Estimates, from a fitted model

ML-estimated polycrystalline Young's modulus [gigapascals]
Al2.9285Ni2.0495Mn0.0154Fe0.0066 = 233
Co2Fe0.6Cr0.4Si = 253
CoCu2 [No. 180] = 151
Ti4.32Hf0.6Si2.768Al0.312 [No. 193] = 238
La7Ni0.01Pd2.99 [No. 186] = 36.1
VZn [Cmmm] = 172
WIr2B2 = 250
Nd3Tc2AgO9 = 160
P7Ti6 = 211
NbCaCr [No. 229] = 68
Hf(PtGe)6 = 133
Nd1.59Eu0.41Hf2O7 = 224
V0.2Si2W0.8 = 405
SmRu2CN = 241
Li5In3 = 52
CdDy2Ge2 = 130
Ag2S0.9Se0.1 = 28.1
YC1.71B3.99 = 216
CaRh0.4764Co1.1116Ni0.302As2 = 110
Zr0.5Y0.5O1.926 = 229
In0.27Ga1.73HgSe4 = 52
CaV3 = 75
La3BO = 95
CsS0.4675Se1.4025 = 15.7
AuMo3O = 226
La2Er2Sc2Si6O21 [No. 12] = 170